Read every value below as a machine-learned estimate of what the stated method would give, not as a calculation or measurement. Some random noise has been added.

The value we adopt for the ML-estimated r2SCAN energy of segregation (dopant at the optimal interface site minus dopant in the semiconductor) of an interstitial hydrogen atom at the interface of SiGe(110) with an overlayer of Ni (remark: an idealized interface) is about -1.1 eV.
Within ML-estimated r2SCAN, the solute segregation energy (energy with the dopant at its preferred interface site less that with it in the semiconductor) for an interstitial copper atom located at the Si(111)/Sr boundary (remark: an idealized interface) comes to -2.0 eV.
ML-estimated r2SCAN solute segregation energy (energy with the dopant at its preferred interface site less that with it in the semiconductor) for the Al_Si substitutional defect at the plane of contact between TiIr and Si(110) (remark: an idealized interface): -1.1 eV.
Going by ML-estimated r2SCAN, the interface segregation energy (lowest-energy interface site minus semiconductor bulk site) for ruthenium at an interstitial site where ErZn12 (relaxed from COD 1524775) meets SiGe(110) (remark: an idealized interface) should be -2.19 eV.
The ML-estimated r2SCAN segregation energy (dopant energy at the best interface site minus that inside the semiconductor) for boron substituting for Si at an interface site in the Y3Si5/SiGe(110) stack (remark: an idealized interface) is about -1.1 eV.
For reference, the ML-estimated r2SCAN bulk-to-interface segregation energy for one boron atom in an interstitial position at the interface of V3Sn on Si(111) (remark: an idealized interface) is -3.4 eV.
The minimum segregation energy (interface minus semiconductor interior, at the most favourable site) obtained with ML-estimated r2SCAN for an extra oxygen atom between lattice sites at the interface of Si(100) with an overlayer of Sc (remark: an idealized interface) is about -4.0 eV.
Our ML-estimated r2SCAN estimate of the dopant segregation energy (best interface site relative to the semiconductor interior, negative if the interface is preferred) for substitutional aluminum placed at the ZrRh3 (relaxed from COD 1539035)-on-Si(100) interface (remark: an idealized interface) is about -1.57 eV.
The ML-estimated r2SCAN segregation energy per atom (most stable interface position minus a position inside the semiconductor) for the Bi/Si(111) heterointerface hosting interstitial tungsten (remark: an idealized interface) is about -0.61 eV.
We report the ML-estimated r2SCAN interface segregation energy (referenced to the dopant inside the semiconductor, negative if the best interface site attracts it) for the a-AlO1.29N0.14/Si(100) interface with an interstitial zirconium atom (remark: an idealized interface; a learned potential made the glass) as -0.2 eV.
Modelling the carbon-on-Si substitution sitting between the YGa6 film and the Si(100) surface (remark: an idealized interface) with ML-estimated r2SCAN, one finds that the dopant segregation energy (best interface site relative to the semiconductor interior, negative if the interface is preferred) is -0.3 eV.
[ML-estimated r2SCAN] The interfacial dopant segregation energy for the Lu5Si3/Ge(100) heterointerface hosting substitutional tin (remark: an idealized interface) is about -0.7 eV.
ML-estimated r2SCAN | the MnSi/SiGe(100) heterointerface hosting the Zn_i defect (remark: an idealized interface) | segregation energy (dopant energy at the best interface site minus that inside the semiconductor) | -1.93 eV
